Calculated results with some random noise added

| Crystal | Space group | System | Method | Result |
|---|---|---|---|---|
| monoclinic zirconia | P2_1/c | Nb atom occupying a Zr lattice site neighboring a Ge atom occupying a Zr lattice site | approximate hybrid DFT (HSE06) | ε(+2/+1) − Ev 0.1 eV |
| GaN (gallium nitride) | - | Cd atom occupying a Ga lattice site neighboring a B atom occupying a Ga lattice site | approximate hybrid DFT (HSE06) | ε(+1/0) − Ev -0.06 eV |